| Crystal | Theory | Remark | Density [g/cm³] |
|---|---|---|---|
| amorphous In36Ge28Sb21Si15 oxide | ML-r2SCAN+rVV10 | a learned potential made the glass | 5.30 |
| non-crystalline Nb22.8Mg13.4O50.4N13.4 | ML-r2SCAN+rVV10 | a learned potential made the glass | 4.57 |
| non-crystalline Ti28.1Mg7.9O64 | ML-r2SCAN+rVV10 | a learned potential made the glass | 3.80 |
| non-crystalline silicon-sulfur (43 at.% Si and 57 at.% S) | ML-r2SCAN+rVV10 | a learned potential made the glass | 2.05 |
| amorphous iron-chromium-boron (52 at.% Fe, 22 at.% Cr and 26 at.% B) | ML-r2SCAN meta-GGA | a learned potential made the glass | 6.97 |
| non-crystalline Ge22.2Bi11.3Si1.8O64.8 | ML-r2SCAN+rVV10 | a learned potential made the glass | 5.58 |
| non-crystalline germanium-antimony-sulfur (39 at.% Ge, 58 at.% Sb and 3 at.% S) | ML-r2SCAN+rVV10 | a learned potential made the glass | 5.78 |
| non-crystalline Sn17.2In11.3Ga8O63.4 | ML-r2SCAN+rVV10 | a learned potential made the glass | 6.46 |
| amorphous Si42Al34La24 oxynitride with 33% N | ML-r2SCAN+rVV10 | a learned potential made the glass | 3.98 |
| non-crystalline gallium-germanium-selenium-sulfur (18 at.% Ga, 25 at.% Ge, 51 at.% Se and 6 at.% S) | ML-r2SCAN+rVV10 | a learned potential made the glass | 4.58 |
| amorphous Fe38Co26Ni26P10 | ML-r2SCAN meta-GGA | a learned potential made the glass | 8.01 |
| amorphous Sb16In7Ge14Se63 | ML-r2SCAN+rVV10 | a learned potential made the glass | 4.80 |
| non-crystalline La23Hf7.8Ti6.3O62.8 | ML-r2SCAN+rVV10 | a learned potential made the glass | 6.57 |
| non-crystalline Bi28Al8.7Ge2.8O60.6 | ML-r2SCAN+rVV10 | a learned potential made the glass | 7.40 |
| non-crystalline Sn16.2In13.9Zn4.5Ga3O62.3 | ML-r2SCAN+rVV10 | a learned potential made the glass | 6.55 |
| non-crystalline La10.2Sc9.1Hf8.8Zr8.4O63.4 | ML-r2SCAN+rVV10 | a learned potential made the glass | 6.34 |
| non-crystalline Sr44.5Al4.4O51.1 | ML-r2SCAN+rVV10 | a learned potential made the glass | 4.34 |
| non-crystalline La29.3Hf6.2Te1.9Pb1.2O61.4 | ML-r2SCAN+rVV10 | a learned potential made the glass | 6.76 |
| non-crystalline germanium-tellurium-selenium (41 at.% Ge, 33 at.% Te and 26 at.% Se) | ML-r2SCAN+rVV10 | a learned potential made the glass | 5.04 |
| amorphous Co53B30Zr17 | ML-r2SCAN meta-GGA | a learned potential made the glass | 7.61 |
| non-crystalline W13.4Ge10.6Sr7.2O68.8 | ML-r2SCAN+rVV10 | a learned potential made the glass | 5.11 |
| amorphous tungsten-zirconium-lanthanum (74 at.% W, 16 at.% Zr and 10 at.% La) | ML-r2SCAN meta-GGA | a learned potential made the glass | 14.13 |
| non-crystalline yttrium-tellurium (34 at.% Y and 66 at.% Te) | ML-r2SCAN+rVV10 | a learned potential made the glass | 5.45 |
| non-crystalline Si17.4Ti13K5.8O63.8 | ML-r2SCAN+rVV10 | a learned potential made the glass | 2.69 |
| non-crystalline Nb11.2Hf10.2Y9.6Si2O66.9 | ML-r2SCAN+rVV10 | a learned potential made the glass | 6.16 |
| amorphous Co71P29 | ML-r2SCAN meta-GGA | a learned potential made the glass | 7.77 |
| non-crystalline germanium-tellurium-selenium (50 at.% Ge, 22 at.% Te and 28 at.% Se) | ML-r2SCAN+rVV10 | a learned potential made the glass | 5.13 |
| non-crystalline In14.4Zn11.5Al9Sn6.2O58.9 | ML-r2SCAN+rVV10 | a learned potential made the glass | 5.80 |
| amorphous Ta61Zr23Al16 oxide | ML-r2SCAN+rVV10 | a learned potential made the glass | 6.70 |
| amorphous Hf55Ti41H4 oxide | ML-r2SCAN+rVV10 | a learned potential made the glass | 7.19 |
| non-crystalline La15.4Al9.4Hf8.2Si4.5O62.5 | ML-r2SCAN+rVV10 | a learned potential made the glass | 5.92 |
| melt-quenched amorphous (Ta₂O₅)₀.₄₄(Al₂O₃)₀.₄₃(B₂O₃)₀.₁₃ | ML-r2SCAN+rVV10 | a learned potential made the glass | 5.53 |